Surrogate-model predictions

compound	space group	system	theory	remark	result
cubic Y2O3	Ia-3	Hf on Y's site next to S on O's site	estimated DFT-HSE06	-	binding energy (positive if they attract) (Hf_Y(+1) + S_O(+4) → Hf_Y–S_O(+5)) -0.85 eV
β-Si3N4	-	(Be_{i}–Ba_{Si}) defect complex	ML-predicted DFT-HSE06	shallow levels aren't counted	transition level above valence band (+2/+1) 0.46 eV